# Machine-learning estimates for known or invented materials

Calculations on CaAg5 in F-43m with ML-r²SCAN yield an ε′(633 nm) of -15.2. Calculations on Y3RuPd in P21/c, no. 14 with ML-r²SCAN yield a maximum Drude plasma frequency of 2.18 eV. With ML-r2SCAN+rVV10 shifted to the HSE06 gap, we obtain for KNaPbS2 in C2/m, no. 12 an absorption threshold for vertical transitions at α = 10 μm⁻¹ of 3.24 eV. Calculations on Zr2Rh3As8 in C2/m, no. 12 with ML-r²SCAN yield a spectral reflectance R(λ) at 550 nm of 50.2 %. With ML-r²SCAN, we obtain for LaNb(AsO4)2(SO4) in Cc, no. 9 an estimated ∂E_g/∂(ln V) of -1.50 eV. Calculations on Sr2Ge3 in Immm, no. 71 with ML-r²SCAN yield a spectral reflectance R(λ) at 633 nm of 38.6 %. Calculations on Ba3Zn2F3 in P21/c, no. 14 with ML-r²SCAN yield an ε_2 at 5 eV excluding the intraband (Drude) term of 2.14. With ML-r2SCAN+rVV10, we obtain for amorphous La89Mo11 oxide (remark: a learned potential made the glass) an average cation CN of 6.36.